Output of a DFT surrogate (not calculations).

Compound	Symmetry	System	Functional	E$_{vac}$ − E$_{VBM}$ [eV]
BeFeSiO$_{4}$(OH)	P2$_{1}$/c, No. 14	(001) face, from the bulk band edges	ML-DFT-HSE06	8.52
SrGeV$_{2}$O$_{8}$	C2/m, No. 12	(100) face, from the bulk band edges	ML-DFT-r2SCAN	9.25